{"formula": "scandium(III) sulfide", "sg": "Cmc2_1, no. 36", "xc": "ML-r2SCAN and r2SCAN+rVV10", "total (electronic + ionic) dielectric constant": 17.8}
{"formula": "RaBe2Ag4PdF18", "sg": "P2/c", "xc": "ML-DFT-r2SCAN", "total (electronic + ionic) dielectric constant": 7.7}
{"formula": "Pd1 Se3 Si1", "sg": "C2/m, no. 12", "xc": "ML-r2SCAN and r2SCAN+rVV10", "total (electronic + ionic) dielectric constant": 9.1}
{"formula": "Ba1 Ge2 O7 V1", "sg": "C2, no. 5", "xc": "ML-r2SCAN+U and HSE06", "total (electronic + ionic) dielectric constant": 14.9}
{"formula": "Be2 Cd1 P2 Se4 Si1 Zn2", "sg": "C2/m, no. 12", "xc": "ML-DFT-r2SCAN", "total (electronic + ionic) dielectric constant": 10.0}
{"formula": "Mo2 O4 Se2 W1", "sg": "P3m1, no. 156", "xc": "ML-r2SCAN and r2SCAN+rVV10", "total (electronic + ionic) dielectric constant": 11.7}
{"formula": "holmium(III) selenide", "sg": "Fddd, no. 70", "xc": "ML-r2SCAN and r2SCAN+rVV10", "total (electronic + ionic) dielectric constant": 15.2}
{"formula": "ZnAl2O4", "sg": "Cmm2", "xc": "ML-r2SCANh", "total (electronic + ionic) dielectric constant": 9.3}
{"formula": "hafnium pyroarsenate", "sg": "P2_1/c, no. 14", "xc": "ML-DFT-r2SCAN", "total (electronic + ionic) dielectric constant": 7.8}
{"formula": "Ba7 Cl2 O12", "sg": "P-6, no. 174", "xc": "ML-DFT-r2SCAN", "total (electronic + ionic) dielectric constant": 16.0}
{"formula": "ZnCuGe2O6", "sg": "Cmmm", "xc": "ML-r2SCAN+U", "total (electronic + ionic) dielectric constant": 12.1}
{"formula": "Ca2 Ge2 O10 Ti1 Zr1", "sg": "P-1, no. 2", "xc": "ML-DFT-r2SCAN", "total (electronic + ionic) dielectric constant": 21.7}